| compound | theory | remark | electron tunneling barrier [eV] |
|---|---|---|---|
| interface between Al0.5Ta0.5O1.71N0.19 and GaN | ML-r2SCAN with hybrid band edges | a learned potential made the glass; this method failed a lab check | 1.58 |